Machine-learning estimates, not calculations

Q: What does ML-estimated r2SCAN+rVV10 give for LaMg₃ (110) [Fm3̄m]/Si (100) [Fd3̄m] (remark: this method failed a lab check: work of separation)?
A: The ideal work of separation is 2.3 J/m².

Task: estimate the ML-estimated r2SCAN+rVV10 result for TaTe₄ (100) [P4/mcc]/Na (110) [Im3̄m].
Answer: ideal work of separation 1.05 J/m²